Surrogate-model predictions

Task: estimate the ML-estimated HSE06 result for the nearest-neighbour pair of Ti on the Al sublattice and one Mo atom in place of a host Al atom in α-Al2O3.
Answer: pair binding energy (Mo_Al(+1) + Ti_Al(+1) → Mo_Al–Ti_Al(+2)) -0.3 eV

Q: What does ML-predicted HSE06 give for Zn on Ge's site next to interstitial O in germanium?
A: The energy gain upon Zn_Ge(-2) + O_i(0) → Zn_Ge–O_i(-2) is 0.03 eV.

Q: What does surrogate HSE06 give for Mg on Cu's site next to interstitial Cr in cuprite Cu2O?
A: The pair binding energy (Mg_Cu(+1) + Cr_i(+1) → Mg_Cu–Cr_i(+2)) is -0.19 eV.

Q: What does estimated HSE06 give for a nearest-neighbor pair of interstitial Co and W replacing a Hf atom in monoclinic HfO2?
A: The binding energy (positive if they attract) (Fermi level at the host's own trapped hole's level) is -1.15 eV.

Task: estimate the estimated HSE06 result for Mg occupying one Zr site with substitutional W on the Zr site as its nearest neighbour in monoclinic ZrO2.
Answer: binding energy (positive if they attract) (Mg_Zr(-2) + W_Zr(+2) → Mg_Zr–W_Zr(0)) 1.09 eV

Q: What does surrogate HSE06 give for a complex of a N_O substitution and sulfur at an oxygen site in tetragonal SrTiO3 (space group I4/mcm)?
A: The binding energy of the neutral pair is 0.1 eV.

Task: estimate the surrogate HSE06 result for Ga on O's site next to Sb on Sc's site in bixbyite Sc2O3.
Answer: E_B (neutral) 1.88 eV

Task: estimate the ML-predicted HSE06 result for Hf substituting for Ga immediately neighbouring Cd occupying one Ga site in hexagonal GaN.
Answer: complex binding energy, Cd_Ga(0) + Hf_Ga(+1) → Cd_Ga–Hf_Ga(+1) 0.17 eV

Task: estimate the ML-HSE06 result for one P atom in place of a host B atom and Mg on the B sublattice on neighbouring sites in c-BN.
Answer: equilibrium binding energy at the valence band's top 0.92 eV

Task: estimate the ML-predicted HSE06 result for the nearest-neighbour pair of Ti occupying one C site and Mg substituting for Si in 4H-SiC.
Answer: binding energy associated with Mg_Si(-1) + Ti_C(0) → Mg_Si–Ti_C(-1) 1.5 eV

Task: estimate the ML-predicted HSE06 result for a complex of the Cl_i defect and Mg at a site normally held by Al at nearest-neighbour separation in zinc-blende AlAs (space group F-43m).
Answer: binding energy, neutral complex from neutral partners 2.18 eV

Q: What does ML-predicted HSE06 give for the Cr_Si-In_Si pair in diamond cubic Si (space group Fd-3m)?
A: The binding energy (positive if they attract) (Cr_Si(0) + In_Si(-1) → Cr_Si–In_Si(-1)) is 0.33 eV.

Q: What does ML-estimated HSE06 give for Ba on Ga's site next to interstitial F in zinc-blende GaAs (space group F-43m)?
A: The fixed-charge binding energy for Ba_Ga(0) + F_i(+1) → Ba_Ga–F_i(+1) is 0.82 eV.

Task: estimate the estimated HSE06 result for a complex of aluminum replacing a zirconium atom and germanium replacing a hafnium atom in Hf0.5Zr0.5O2 in hafnia's polar orthorhombic form, with Hf and Zr in alternate (001) planes.
Answer: binding energy associated with Al_Zr(-1) + Ge_Hf(0) → Al_Zr–Ge_Hf(-1) 0.32 eV

Task: estimate the ML-estimated HSE06 result for a Ni atom occupying a Ti site next to a Ni_i interstitial in anatase TiO2.
Answer: binding energy for all-neutral constituents 3.4 eV

Task: estimate the estimated HSE06 result for the first-neighbour pair formed by one O atom in an interstitial position and Fe at an interstitial site in bixbyite In2O3 (space group Ia-3).
Answer: stabilization energy of the pair in Fe_i(+2) + O_i(+1) → Fe_i–O_i(+3) 0.15 eV